Estimated by a model fitted to DFT

Task: estimate the surrogate HSE06 result for a Nb_Hf substitution paired with a H atom at an interstitial site in hafnon, HfSiO4.
Answer: complex binding energy, Nb_Hf(+1) + H_i(+1) → Nb_Hf–H_i(+2) -0.33 eV

Task: estimate the ML-predicted r2SCAN result for Re on C moving with a neighbouring V_C, q = -1 in C (Fd-3m) (diamond-cubic).
Answer: energy barrier for diffusion (excluding formation) 8.33 eV

Q: What does surrogate HSE06 give for Zn on the B site paired with a Fe_i interstitial in zinc-blende BAs?
A: The binding energy (positive if they attract) (Fermi level at mid-gap) is 0.83 eV.

Task: estimate the ML-estimated HSE06 result for In on C's site next to a vacancy of C in 4H-SiC (remark: shallow levels aren't counted).
Answer: location of ε(+2/+1) above the valence band edge 0.82 eV